Task: estimate the ML-r²SCAN result for Ho2Nb2C3 (C2/m).
Answer: transverse speed of sound 3.51 km s⁻¹

Task: estimate the ML-r²SCAN result for Hf3Ir (I-42m).
Answer: transverse speed of sound 1.46 km s⁻¹

Task: estimate the ML-r²SCAN result for BeInN3Si (Cc).
Answer: transverse speed of sound 4.71 km s⁻¹

Task: estimate the ML-r²SCAN result for Nb3Rh7 (Cmmm).
Answer: transverse speed of sound 3.38 km s⁻¹

Q: What does ML-r²SCAN give for Ir2MnW3 (P4/mmm)?
A: The transverse speed of sound is 2.92 km s⁻¹.

Task: estimate the ML-r²SCAN result for Co14Fe2In9La2Zn (Cm).
Answer: transverse speed of sound 2.25 km s⁻¹

Q: What does ML-r²SCAN+rVV10 give for Mg2Bi2Se6 (R-3)?
A: The transverse speed of sound is 1.74 km s⁻¹.

Task: estimate the ML-r²SCAN result for B2CrNb (Amm2).
Answer: transverse speed of sound 5.50 km s⁻¹

Q: What does ML-r²SCAN+U give for BiLiMo2O6 (I-42d)?
A: The transverse speed of sound is 3.02 km s⁻¹.

Task: estimate the ML-r²SCAN result for Mg8Pd3Si4Ti2 (P1).
Answer: transverse speed of sound 3.31 km s⁻¹

Task: estimate the ML-r²SCAN result for Al2Ba4Pt4W (P4/mmm).
Answer: transverse speed of sound 1.45 km s⁻¹

Task: estimate the ML-r²SCAN+rVV10 result for La6Hf3Cu2NiAs12 (P2/m).
Answer: transverse speed of sound 2.51 km s⁻¹

Q: What does ML-r²SCAN give for AgPdZn4 (C2/m)?
A: The transverse speed of sound is 1.82 km s⁻¹.

Task: estimate the ML-r²SCAN result for Mn3Rh4V (Pmmm).
Answer: transverse speed of sound 3.09 km s⁻¹

Task: estimate the ML-r²SCAN result for Se5SiZr (P4/mmm).
Answer: transverse speed of sound 2.08 km s⁻¹

Task: estimate the ML-r²SCAN result for CoMoP2 (P63/mmc).
Answer: transverse speed of sound 4.35 km s⁻¹

Task: estimate the ML-r²SCAN result for AgLi4 (I4/m).
Answer: transverse speed of sound 1.82 km s⁻¹

Q: What does ML-r²SCAN give for La36MoO72W5 (P-1)?
A: The transverse speed of sound is 2.85 km s⁻¹.

Task: estimate the ML-r²SCAN result for Ni10P3PtRhW7 (P63/mmc).
Answer: transverse speed of sound 2.94 km s⁻¹

Q: What does ML-r²SCAN+U give for NiO6Sr2Te (C2/m)?
A: The transverse speed of sound is 2.76 km s⁻¹.

Task: estimate the ML-r²SCAN result for MoRu2Y (Fm-3m).
Answer: transverse speed of sound 2.27 km s⁻¹

Q: What does ML-r²SCAN give for Cu7Pd2SnY10 (I-4m2)?
A: The transverse speed of sound is 2.22 km s⁻¹.

Q: What does ML-r²SCAN+rVV10 give for Br2CdCl6La2 (P21/c)?
A: The transverse speed of sound is 1.74 km s⁻¹.

Task: estimate the ML-r²SCAN+rVV10 result for As2Cd3Se8 (P-3m1).
Answer: transverse speed of sound 1.55 km s⁻¹

Q: What does ML-r²SCAN give for RhSrZn4 (Pmma)?
A: The transverse speed of sound is 2.02 km s⁻¹.

Q: What does ML-r²SCAN give for AgCaGaSr (F-43m)?
A: The transverse speed of sound is 1.91 km s⁻¹.

Task: estimate the ML-r²SCAN result for RuSeO (P3).
Answer: transverse speed of sound 2.91 km s⁻¹

Task: estimate the ML-r²SCAN result for AlCa2Mg3Pt6Zn11 (P3m1).
Answer: transverse speed of sound 1.83 km s⁻¹

Task: estimate the ML-r²SCAN result for Mn2MoTl12 (P-1).
Answer: transverse speed of sound 0.998 km s⁻¹

Q: What does ML-r²SCAN give for Y2GeCu (P4/mmm)?
A: The transverse speed of sound is 2.71 km s⁻¹.

Q: What does ML-r²SCAN+rVV10 give for K2Ni2Te5 (Cmcm)?
A: The transverse speed of sound is 1.56 km s⁻¹.

Task: estimate the ML-r²SCAN result for MgMn3Ni4 (P1).
Answer: transverse speed of sound 3.14 km s⁻¹